# Output of a DFT surrogate for known or invented materials

1. Tl-2234 (Tl2Ba2Ca3Cu4O12): ML-DFT-r2SCAN highest plasma frequency 2.11 eV
2. Ca5AuBa4 [P6/mmm, hexagonal]: ML-DFT-r2SCAN highest plasma frequency 1.91 eV